Estimated by a model fitted to DFT

formula; symmetry; case; method; neutral complex dissociation energy [eV]
2H-WSe2; P63/mmc; substitutional Nb on the W sublattice beside Nb on the W site; ML-HSE06; -0.16